According to ML-r2SCAN+rVV10, Na$_{8}$As$_{2}$Te (Immm, no. 71) has a m$_{h}$ of 0.97 m0.
At the ML-r2SCAN+U level, PbMo3(PO4)6 (P1) shows a m$_{h}$ of 14.5 m0.
At the ML-r2SCAN+rVV10 level, Cd(H$_{2}$PO$_{3}$)$_{2}$·H$_{2}$O (P$\bar{1}$, no. 2) shows a m$_{h}$ of 5.4 m0.
According to ML-r²SCAN, PuThZr$_{6}$O$_{16}$ (P6$_{3}$mc, no. 186) has a m$_{h}$ of 11.6 m0.
At the ML-r²SCAN level, Cs$_{3}$Be$_{2}$PaO$_{6}$ (P$\bar{3}$m1, no. 164) shows a m$_{h}$ of 2.70 m0.
At the ML-r²SCAN level, Cs$_{3}$Cr$_{2}$H$_{9}$ (P6$_{3}$/mmc, no. 194) shows a m$_{h}$ of 48 m0.
At the ML-r2SCAN+U level, CaVSi4O11 (Pna21) shows a m$_{h}$ of 27.2 m0.
At the ML-r2SCAN+rVV10 level, CsTbSnTe$_{3}$ (Cmcm, no. 63) shows a m$_{h}$ of 0.38 m0.
At the ML-r2SCAN+rVV10 level, CaLa$_{2}$Po$_{4}$ (Cmcm, no. 63) shows a m$_{h}$ of 0.64 m0.
According to ML-r²SCAN, AgCd$_{3}$PSe$_{6}$ (Cc, no. 9) has a m$_{h}$ of 1.34 m0.
At the ML-r²SCAN level, NaErGaH$_{3}$C$_{2}$O$_{9}$ (Pm, no. 6) shows a m$_{h}$ of 5.6 m0.
At the ML-r²SCAN level, Rb$_{2}$CRh$_{2}$S$_{4}$ (Fmmm, no. 69) shows a m$_{h}$ of 1.44 m0.
At the ML-r²SCAN level, Cs2NaRh3F12 (R-3m) shows a m$_{h}$ of 8.7 m0.
At the ML-r²SCAN level, Rb$_{3}$FeO$_{2}$ (P4$_{1}$2$_{1}$2, no. 92) shows a m$_{h}$ of 15.3 m0.
At the ML-r²SCAN level, V$_{3}$Si$_{2}$As$_{3}$Ru$_{2}$O$_{22}$ (Fmm2, no. 42) shows a m$_{h}$ of 5.2 m0.
At the ML-r2SCAN+U level, Ce$_{2}$Lu$_{2}$NiO$_{8}$ (Pmn2$_{1}$, no. 31) shows a m$_{h}$ of 3.2 m0.
At the ML-r2SCAN+rVV10 level, K$_{3}$AgBi$_{2}$Mo (C2, no. 5) shows a m$_{h}$ of 1.28 m0.
At the ML-r2SCAN+U level, TlAg$_{2}$FeF$_{8}$ (P2/m, no. 10) shows a m$_{h}$ of 8.0 m0.
At the ML-r2SCAN+rVV10 level, Ca2Cu3TaO6 (C2/m) shows a m$_{h}$ of 4.9 m0.
At the ML-r2SCAN+rVV10 level, RbNaSe$_{2}$S$_{4}$ (Pc, no. 7) shows a m$_{h}$ of 2.14 m0.
At the ML-r2SCAN+rVV10 level, PbCeAg2Br8 (P-1) shows a m$_{h}$ of 2.18 m0.
At the ML-r²SCAN level, Cu2AsNO7 (Cm) shows a m$_{h}$ of 6.6 m0.
At the ML-r2SCAN+U+rVV10 level, K$_{3}$MoI$_{6}$ (P2$_{1}$/c, no. 14) shows a m$_{h}$ of 4.5 m0.
According to ML-r²SCAN, LiBa$_{2}$FO$_{6}$ (Fm$\bar{3}$m, no. 225) has a m$_{h}$ of 3.06 m0.